Q: What does ML-r²SCAN+U give for Li4Co2Si3O10 [C2/c]?
A: The shear modulus μ is 46.8 GPa.

Task: estimate the ML-r²SCAN+rVV10 result for C10H15N3O4 [Pc, #7].
Answer: shear modulus μ 6.6 GPa